All results below come from a machine-learned surrogate that estimates what the named method would give; none is a calculation or measurement. Some random noise has been added.

With ML-DFT-HSE06, the binding energy (positive if they attract) (between neutral defects) for a B_Ge-Clᵢ pair in Ge is 1.0 eV.
When diamond cubic Si (Fd-3m) containing the Hf_i defect attached to a single Bi4V defect is treated with ML-DFT-HSE06, the interstitial trapping energy (energy before capture minus energy after, neutral charge states throughout) is 0.9 eV.
Going by ML-DFT-HSE06, the association energy (neutral pair from neutral constituents, positive if bound) for Y on Ge's site next to interstitial Zr in zinc-blende SiGe (F-43m, an ordered alloy) should be 2.38 eV.
The ML-DFT-HSE06 number for the binding energy (positive if they attract) (between neutral defects) of Ta on Ge's site next to interstitial Fe in zinc-blende SiGe (F-43m, an ordered alloy) is 1.0 eV.
This section concerns interstitial Fe trapped by the dopant-decorated vacancy PV in silicon-I (remark: all defects neutral), whose incremental interstitial binding energy in ML-DFT-HSE06 is about 4.25 eV.
For the defect in Ge made by adding interstitial Cu to the MgV complex (remark: all defects neutral), we find the ML-DFT-HSE06 incremental interstitial binding energy to be 2.6 eV.
The entry for one O atom in an interstitial position attached to the GeV cluster in diamond cubic Si (Fd-3m) records the ML-DFT-HSE06 sequential binding energy (energy with which the preformed neutral cluster holds one further neutral interstitial) as 2.90 eV.
In the case of Ga substituting for Si paired with an interstitial Cu atom in zincblende Si0.5Ge0.5 (ordered alloy phase), the Eb for neutral defects (positive if bound) from ML-DFT-HSE06 is 1.62 eV.
We report the ML-DFT-HSE06 binding energy for neutral defects (isolated defects minus complex) for vanadium in an interstitial position complexed with titanium in an interstitial position in diamond-cubic germanium as 1.57 eV.
Based on ML-DFT-HSE06, the binding energy (positive if they attract) (between neutral defects) for Li on Ge's site next to interstitial Li in diamond-cubic Ge (Fd-3m) is estimated at about 1.6 eV.
We report the ML-DFT-HSE06 association energy for neutral defects (positive if bound) for the Ag-Cl pair (Ag<sub>i</sub>–Cl<sub>i</sub>) in Si-I as 1.2 eV.
If ML-DFT-HSE06 is used for a single Co interstitial trapped by a cluster of four Zn substituted next to a vacancy in diamond-cubic Ge (Fd-3m), the resulting attachment energy (one extra neutral interstitial joining a neutral cluster, positive if bound) is about 1.2 eV.
Question: For Fe_Si–B_i in zinc-blende GeSi (F-43m, no. 216, long-range-ordered alloy), what is the Eb (neutral pair from neutral constituents, > 0 is attractive) in ML-DFT-HSE06? Answer: about 3.5 eV.
When a defect pair of zinc substituting for germanium and zinc substituting for germanium in zinc-blende GeSi (modeled as an ordered alloy) is treated with ML-DFT-HSE06, the E_b (positive if bound) for neutral pair from neutral constituents is 0.6 eV.
Q: What is the ML-DFT-HSE06 binding energy (positive if they attract) (between neutral defects) for Na in an interstitial position complexed with Ta in an interstitial position in zinc-blende SiGe (ordered alloy phase)? A: about 1.09 eV.
As for the Bᵢ–Zr_{Si} pair in Si, the binding energy (positive if they attract) (between neutral defects) with ML-DFT-HSE06 comes out at 3.59 eV.
